ML-r²SCAN predicts that Fe3Bi on top of a-Al2O3 (remark: a learned potential made the glass) has an unrelaxed Wad of 0.17 J/m².

ML-r²SCAN predicts that BeGa on amorphous ZrO2 (remark: a learned potential made the glass) has an unrelaxed Wad of 2.22 J/m².

ML-r²SCAN gives Re3Mo on top of a-HfO2 (remark: a learned potential made the glass) an unrelaxed Wad of 2.83 J/m².

ML-r²SCAN predicts that Pt3Tc on top of a-Al2O3, with 7 O/nm² at the interface (remark: a learned potential made the glass) has an unrelaxed Wad of 1.87 J/m².

ML-r²SCAN predicts that Nb3Al on amorphous HfO2 (remark: a learned potential made the glass) has an unrelaxed Wad of 2.47 J/m².

ML-r²SCAN predicts that Tc3Mg on top of a-ZrO2 (remark: a learned potential made the glass) has an unrelaxed Wad of 2.58 J/m².

ML-r²SCAN gives TiLa on top of a-ZrO2, with 4.5 O/nm² at the interface (remark: a learned potential made the glass) an unrelaxed Wad of 4.05 J/m².

ML-r²SCAN gives SnZr on top of a-HfO2 (remark: a learned potential made the glass) an unrelaxed Wad of 1.64 J/m².

ML-r²SCAN gives crystalline Sc on top of a-Al2O3 (remark: a learned potential made the glass) an unrelaxed Wad of 4.69 J/m².

ML-r²SCAN predicts that TiN on amorphous Al2O3 (remark: a learned potential made the glass) has an unrelaxed Wad of 1.63 J/m².

ML-r²SCAN predicts that crystalline Ti3HfN4 on top of a-ZrO2 (remark: a learned potential made the glass) has an unrelaxed Wad of 2.23 J/m².

ML-r²SCAN predicts that Be3Mo on top of a-HfO2 (remark: a learned potential made the glass) has an unrelaxed Wad of 3.28 J/m².